At the ML-r²SCAN with HSE06 band edges level, germanium on the aluminum site in rhombohedral AlN (R3m) (remark: further charges may be stable) shows a transition level above valence band (0/-1) of 4.59 eV.
At the ML-r²SCAN with HSE06 band edges level, interstitial nitrogen in orthorhombic N5NbWZr (Pnma) (remark: further charges may be stable) shows a transition level above valence band (0/-1) of 1.53 eV.
According to ML-r²SCAN with HSE06 band edges, a selenium vacancy in triclinic Ba5Bi5N6Se9 (P-1) (remark: further charges may be stable) has a transition level above valence band (0/-1) of 1.06 eV.
At the ML-r²SCAN with HSE06 band edges level, nickel on the copper site in rhombohedral CuLaO2 (R-3m) (remark: further charges may be stable) shows a transition level above valence band (0/-1) of 2.55 eV.